crystal; symmetry; system; functional; tensile surface stress averaged over directions [N/m]
NiW2O7; P2/c; (001) surface; ML-r²SCAN+U+rVV10; 0.9
Co5ZrY6; Immm; (100) surface; ML-r2SCAN; 0.9
B₈H₈Br₂CoN₂O₂(110) surface; C2/c; -; ML-r²SCAN+rVV10; 0.1
Zr5O2; C2/c; (11-1) surface; ML-r2SCAN; 1.7